Estimated by a model fitted to DFT

Calculations on a cubic SrTl(111)/SiO2(101) [P41212] junction with ML-estimated r2SCAN+rVV10 (remark: this method failed a lab check: work of separation) yield a W_sep of 2.41 J/m2. Calculations on a cubic YIr2(110)/orthorhombic ScSi(010) junction with ML-estimated r2SCAN+rVV10 yield a W_sep of 3.93 J/m2.